Approximate values from a learned model for real and hypothetical materials (not calculations).

[ML-r2SCAN meta-GGA] HfFeCoGe [F-43m]: reflectance R(λ_dip) = 42.1 %